Estimated by a model fitted to DFT

According to surrogate r2SCAN+rVV10, monoclinic Ag<sub>2</sub>SiS<sub>3</sub>(10-1) on orthorhombic InBr(110) has a work of separation per unit area of 0.34 J/m2.

According to surrogate r2SCAN+rVV10, cubic HoTl(111) on hexagonal Ti(0001) has a work of separation per unit area of 2.75 J/m2.

According to surrogate r2SCAN+rVV10, a La(001)/TaC(001) (rock salt structure) stack (remark: this method has passed no lab check, and failed one on pairs that react) has an interface separation energy of 2.28 J/m2.

At the surrogate r2SCAN+rVV10 level, pyrite-type RuSe<sub>2</sub>(100) on tetragonal Pb<sub>2</sub>ZrTiO<sub>6</sub>(110) [perovskite (100)] shows a work of separation per unit area of 0.79 J/m2.

According to surrogate r2SCAN+rVV10, orthorhombic ScGe(111) on rhombohedral LaCuO<sub>3</sub>(11-20) has a work of separation per unit area of 3.21 J/m2.

At the surrogate r2SCAN+rVV10 level, hexagonal Hf<sub>3</sub>Al<sub>3</sub>C<sub>5</sub>(0001) on cubic LaH<sub>2</sub>(111) shows a work of separation per unit area of 1.91 J/m2.

At the surrogate r2SCAN+rVV10 level, cubic TaN(100) on monoclinic Co<sub>2</sub>Al<sub>9</sub>(101) shows a work of separation per unit area of 2.52 J/m2.

According to surrogate r2SCAN+rVV10, monoclinic Hf<sub>2</sub>Te(001) on orthorhombic K<sub>2</sub>PtS<sub>2</sub>(011) (remark: this method failed a lab check: work of separation) has a work of separation per unit area of 0.53 J/m2.

According to surrogate r2SCAN+rVV10, C49 ZrSi<sub>2</sub>(010) on cubic GeTe(100) (remark: this method failed a lab check: work of separation) has a work of separation per unit area of 1.93 J/m2.

According to surrogate r2SCAN+rVV10, Fm-3m TiN(100) on P63/mmc Ti3SiC2(0001) has a work of separation per unit area of 2.99 J/m2.

At the surrogate r2SCAN+rVV10 level, a Li(110)/Ga-terminated Ti<sub>2</sub>GaC(0001) (211 MAX structure) stack (remark: this method has passed no lab check, and failed one on pairs that react) shows an interface separation energy of 2.04 J/m2.

At the surrogate r2SCAN+rVV10 level, cubic SrF<sub>2</sub>(110) on rhombohedral CaCN<sub>2</sub>(11-20) shows a work of separation per unit area of 0.82 J/m2.

At the surrogate r2SCAN+rVV10 level, hcp Os(0001) on η′-Cu<sub>6</sub>Sn<sub>5</sub>(100) shows a work of separation per unit area of 3.38 J/m2.

At the surrogate r2SCAN+rVV10 level, cubic CeO<sub>2</sub>(110) on rhombohedral Y<sub>6</sub>WO<sub>12</sub>(01-12) shows a work of separation per unit area of 1.94 J/m2.

According to surrogate r2SCAN+rVV10, D03 Fe<sub>3</sub>Al(100) on hexagonal MoSe<sub>2</sub>(0001) (remark: this method failed a lab check: work of separation) has a work of separation per unit area of 1.22 J/m2.

According to surrogate r2SCAN+rVV10, monoclinic CoGe(001) on antifluorite Ir<sub>2</sub>P(100) has a work of separation per unit area of 4.41 J/m2.

At the surrogate r2SCAN+rVV10 level, cubic AcH<sub>2</sub>(111) on fcc Au(100) shows a work of separation per unit area of 2.35 J/m2.

At the surrogate r2SCAN+rVV10 level, cubic NdSe(100) on cubic YPd<sub>3</sub>(100) shows a work of separation per unit area of 2.62 J/m2.

At the surrogate r2SCAN+rVV10 level, cubic YH<sub>2</sub>(111) on hexagonal YCu<sub>5</sub>(0001) shows a work of separation per unit area of 1.95 J/m2.

According to surrogate r2SCAN+rVV10, cubic BaZrO<sub>3</sub>(100) on rhombohedral CuGaO<sub>2</sub>(01-12) has a work of separation per unit area of 1.57 J/m2.

At the surrogate r2SCAN+rVV10 level, rhombohedral Bi<sub>2</sub>Te<sub>3</sub>(0001) on cubic GaSb(111)A shows a work of separation per unit area of 0.42 J/m2.

At the surrogate r2SCAN+rVV10 level, orthorhombic VB(111) on tetragonal TiAl<sub>3</sub>(001) shows a work of separation per unit area of 3.98 J/m2.

According to surrogate r2SCAN+rVV10, orthorhombic ZrGe<sub>2</sub>(021) on fcc Pt(111) has a work of separation per unit area of 3.55 J/m2.

According to surrogate r2SCAN+rVV10, C15 HfMo<sub>2</sub>(111) on cubic NaF(100) (remark: this method failed a lab check: work of separation) has a work of separation per unit area of 0.99 J/m2.

According to surrogate r2SCAN+rVV10, cubic Ca(111) on rhombohedral RbNdSe<sub>2</sub>(10-14) (remark: this method failed a lab check: work of separation) has a work of separation per unit area of 0.76 J/m2.

At the surrogate r2SCAN+rVV10 level, R32 Ni3S2(10-11) on Cmcm VB(010) shows a work of separation per unit area of 3.47 J/m2.

According to surrogate r2SCAN+rVV10, α-MoB(001) on monoclinic Co<sub>2</sub>Al<sub>9</sub>(001) has a work of separation per unit area of 4 J/m2.

According to surrogate r2SCAN+rVV10, rhombohedral ZnTiO<sub>3</sub>(0001) on rhombohedral MoS<sub>2</sub>(0001) has a work of separation per unit area of 0.62 J/m2.

At the surrogate r2SCAN+rVV10 level, P6/mmm ScB2(10-11) on Pm-3n V3Sb(100) shows a work of separation per unit area of 3.41 J/m2.

At the surrogate r2SCAN+rVV10 level, orthorhombic AgCu<sub>2</sub>PS<sub>4</sub>(110) on orthorhombic Ag<sub>2</sub>GeS<sub>3</sub>(110) shows a work of separation per unit area of 0.32 J/m2.

At the surrogate r2SCAN+rVV10 level, tetragonal TiAl(110) on rhombohedral CdCl<sub>2</sub>(0001) (remark: this method failed a lab check: work of separation) shows a work of separation per unit area of 0.31 J/m2.

At the surrogate r2SCAN+rVV10 level, hexagonal SrAg<sub>5</sub>(0001) on rhombohedral CrCl<sub>3</sub>(0001) (remark: this method failed a lab check: work of separation) shows a work of separation per unit area of 0.39 J/m2.